Surrogate-model predictions

compound	case	method	remark	trap depth Ec − Et (+/0) [eV]
diamond cubic silicon	complex formed by substitutional As and interstitial Cu	ML-estimated HSE	shallow levels aren't counted	0.38